Output of a DFT surrogate for known or invented materials (not first-principles results):

ZrNi3/Si(110) interface, with segregated Cl
functional: ML-r²SCAN
γ_int: 0.06 J m⁻²

In0.875Ga0.125As/Al0.25Ga0.75Sb on InP(001)
functional: ML-HSE06+SOC
remark: this method failed a lab check
conduction band offset of Al0.25Ga0.75Sb with respect to In0.875Ga0.125As: 1.07 eV

AlCo3Te8 (C2/m)
functional: ML-HSE06
predicted bandgap energy: 0.00 eV

VAl2MgO6 (P1), migration of the Al vacancy, ion charge: 2, path: the easiest
functional: ML-HSE06 on a learned potential's paths
E_mig: 1.79 eV

amorphous magnesium silicon oxide (Si/(Mg+Si) = 0.42)
functional: ML-r²SCAN
remark: a learned potential made the glass
formation energy per atom: -2.93 eV atom⁻¹

Sr4As2Te (I-42d), (110) facet
functional: ML-r²SCAN
surface energy γ: 0.70 J m⁻²

Au2(SO3)2(SO4) (P21212)
functional: ML-r²SCAN+D4
modulus of elasticity in shear: 9.4 GPa

Al14Ra12O33 (I-4), (100) facet
functional: ML-r²SCAN
VBM depth below vacuum: 3.66 eV